Estimated by a model fitted to DFT

* tetragonal MgF2(100)/monoclinic BaBiO3(111): ML-predicted r2SCAN+rVV10 work of separation 1.16 J m⁻²
* cubic CoCr2O4(110)/tetragonal AlInAs2(100) [zincblende (110)]: ML-predicted r2SCAN+rVV10 work of separation 1.96 J m⁻²
* delafossite PtCoO2(0001)/rock-salt InTe(110): ML-predicted r2SCAN+rVV10 work of separation 3.17 J m⁻²
* hexagonal Pd2Si(0001)/AuCu3-type TmIn3(110): ML-predicted r2SCAN+rVV10 work of separation 2.45 J m⁻²
* Cmcm V2B3(010) on Pa-3 ZnSe2(110): ML-predicted r2SCAN+rVV10 (remark: this method failed a lab check: work of separation) work of separation 2.96 J m⁻²
* C2/m NbAs2(20-1) on I4/mmm Sr2ZnN2(110): ML-predicted r2SCAN+rVV10 (remark: this method failed a lab check: work of separation) work of separation 1.36 J m⁻²
* hexagonal Si3N4(10-10)/rock-salt CdO(100): ML-predicted r2SCAN+rVV10 work of separation 2.13 J m⁻²
* rhombohedral LaAlO3(10-11)/orthorhombic GeF2(101): ML-predicted r2SCAN+rVV10 work of separation 1.32 J m⁻²
* tetragonal FeNi(101)/monoclinic ZrS3(001): ML-predicted r2SCAN+rVV10 (remark: this method failed a lab check: work of separation) work of separation 1.98 J m⁻²
* P63/mmc Nb2AlC(10-10) on F-43m AlP(110): ML-predicted r2SCAN+rVV10 (remark: this method failed a lab check: work of separation) work of separation 1.26 J m⁻²
* CrB-type NiB(010)/tetragonal Ni3P(100): ML-predicted r2SCAN+rVV10 work of separation 3.26 J m⁻²
* SiO2(001) [P41212]/half-Heusler LiZnN(100): ML-predicted r2SCAN+rVV10 work of separation 3.15 J m⁻²